Estimated by a model fitted to DFT

At the estimated r²SCAN+rVV10 level, SrMg2Sb2 (10-11) (P-3m1) covered by HfB2 (10-11) (P6/mmm) (remark: this method failed a lab check: work of separation) shows a work of interfacial separation of 1.6 J/m2.

At the estimated r²SCAN+rVV10 level, P4/mmm TiAl(101) on Pnnm Ti2Se(100) shows a work of interfacial separation of 2.9 J/m2.

According to estimated r²SCAN+rVV10, ScPd3 (100) (Pm-3m) covered by CuS2 (100) (Pa-3) has a work of interfacial separation of 2.4 J/m2.

According to estimated r²SCAN+rVV10, ZrO2 (100) (P42/nmc) covered by Ni3Si (100) (Pm-3m) (remark: this method failed a lab check: work of separation) has a work of interfacial separation of 1.8 J/m2.

According to estimated r²SCAN+rVV10, Sc2Te3 (001) (Fddd) covered by Mo3Ga (110) (Pm-3n) (remark: this method failed a lab check: work of separation) has a work of interfacial separation of 1.9 J/m2.

At the estimated r²SCAN+rVV10 level, CoGa3 (111) (P42/mnm) covered by Zr2Ni (110) (I4/mcm) shows a work of interfacial separation of 3.6 J/m2.

According to estimated r²SCAN+rVV10, CaSb2O6 (11-20) (P-31m) covered by MgAl2C2 (10-11) (P-3m1) has a work of interfacial separation of 1.8 J/m2.

At the estimated r²SCAN+rVV10 level, R-3m RbHoO2(0001) on Fd-3m ZnRh2O4(111) shows a work of interfacial separation of 1.2 J/m2.

According to estimated r²SCAN+rVV10, FeRh (100) (Pm-3m) covered by YSi2 (11-20) (P6/mmm) has a work of interfacial separation of 3.1 J/m2.

According to estimated r²SCAN+rVV10, W2C (101) (Pbcn) covered by SrMg (111) (Pm-3m) has a work of interfacial separation of 2.9 J/m2.

According to estimated r²SCAN+rVV10, Sr3SiO (001) (Pnma) covered by TiRe (110) (Pm-3m) (remark: this method failed a lab check: work of separation) has a work of interfacial separation of 1.6 J/m2.

At the estimated r²SCAN+rVV10 level, FeF2 (001) (P42/mnm) covered by WSi2 (001) (I4/mmm) (remark: this method failed a lab check: work of separation) shows a work of interfacial separation of 1.6 J/m2.

According to estimated r²SCAN+rVV10, Sr (001) on a MgB-ended MgB2 (10−14) substrate (remark: this method has passed no lab check, and failed one on pairs that react) has a work of separation (WoS) of 1.6 J/m2.

At the estimated r²SCAN+rVV10 level, CoPt (001) (P4/mmm) covered by YH2 (111) (Fm-3m) shows a work of interfacial separation of 2.9 J/m2.

At the estimated r²SCAN+rVV10 level, Pmmn RuB2(001) on R-3c GaBO3(10-14) (remark: this method failed a lab check: work of separation) shows a work of interfacial separation of 1.4 J/m2.

At the estimated r²SCAN+rVV10 level, SrCaSi (001) (Pnma) covered by RhF3 (01-12) (R-3c) shows a work of interfacial separation of 3.2 J/m2.